Approximate values from a learned model (not calculations).

| crystal | functional | remark | W_adh (upper limit 2 × metal surface energy) [J m-2] |
|---|---|---|---|
| W(110)/Mn5Si3-structured Ti5Si3(10−10) | ML-r²SCAN+rVV10 | this method failed a lab check | 4.93 |